ML estimates for possibly hypothetical materials.

[ML-DFT (r2SCAN)] AlAs(110) contacted by Sc3Si5: interface energy = 0.37 J/m²
[ML-DFT (r2SCAN)] Nb on CdSe(10-10): interface energy = 0.10 J/m²
[ML-DFT (r2SCAN)] BAs(001) contacted by LaGa2: interface energy = 0.09 J/m²
[ML-DFT (r2SCAN)] PtGe on c-BN(001): interface energy = 4.64 J/m²
[ML-DFT (r2SCAN)] Mo5Si3 on GaAs(001): interface energy = 1.60 J/m²
[ML-DFT (r2SCAN)] AlGaN2(000-1) contacted by ZrH: interface energy = -1.35 J/m²
[ML-DFT (r2SCAN)] ScRh3 on diamond(110): interface energy = 3.74 J/m²
[ML-DFT (r2SCAN)] O-terminated diamond(001) contacted by NiSb: interface energy = -0.99 J/m²
[ML-DFT (r2SCAN)] Ga2AsP(001) contacted by Zr5Ge3: interface energy = 0.06 J/m²
[ML-DFT (r2SCAN)] ZnSe(001) contacted by NbAl3: interface energy = 1.00 J/m²
[ML-DFT (r2SCAN)] HfNi2Si2 on GaN(000-1): interface energy = 0.40 J/m²
[ML-DFT (r2SCAN)] ZnO(0001) contacted by Mg2La: interface energy = -6.99 J/m²
[ML-DFT (r2SCAN)] InP(110) contacted by HfN: interface energy = 1.29 J/m²
[ML-DFT (r2SCAN)] InAlP2(001) contacted by V3Pd: interface energy = 0.02 J/m²
[ML-DFT (r2SCAN)] 4H-SiC(000-1) contacted by VPd2: interface energy = 1.07 J/m²
[ML-DFT (r2SCAN)] Si(111) contacted by Cu2As, with segregated Pt: interface energy = -0.26 J/m²
[ML-DFT (r2SCAN)] AlN(0001) contacted by Ni3Sn4: interface energy = 2.05 J/m²
[ML-DFT (r2SCAN)] Lu on c-BN(110): interface energy = 0.66 J/m²
[ML-DFT (r2SCAN)] Ni2P on Si(001), with segregated S: interface energy = 0.61 J/m²
[ML-DFT (r2SCAN)] InGaP2(001) contacted by HfSi: interface energy = 0.52 J/m²
[ML-DFT (r2SCAN)] NbCrN on InGaP2(001): interface energy = 0.28 J/m²
[ML-DFT (r2SCAN)] O-terminated diamond(001) contacted by ScCu: interface energy = -6.69 J/m²
[ML-DFT (r2SCAN)] 3C-SiC(110) contacted by RuAl: interface energy = 2.18 J/m²
[ML-DFT (r2SCAN)] GaAs(110) contacted by Y5Si3: interface energy = -1.02 J/m²
[ML-DFT (r2SCAN)] CdSe(0001) contacted by Au2Pb: interface energy = 0.20 J/m²
[ML-DFT (r2SCAN)] CdTe(110) contacted by Ti5Ge3: interface energy = 0.84 J/m²
[ML-DFT (r2SCAN)] AlGaN2(0001) contacted by Zr3Si2: interface energy = 0.16 J/m²
[ML-DFT (r2SCAN)] GaN(10-10) contacted by MoNi4: interface energy = 2.07 J/m²
[ML-DFT (r2SCAN)] Ag3In on AlN(000-1): interface energy = 1.80 J/m²
[ML-DFT (r2SCAN)] CdSe(10-10) contacted by Zr: interface energy = -0.98 J/m²
[ML-DFT (r2SCAN)] N-terminated diamond(001) contacted by Ti5Sn3: interface energy = 1.51 J/m²
[ML-DFT (r2SCAN)] NbNi3 on GaN(0001): interface energy = 1.92 J/m²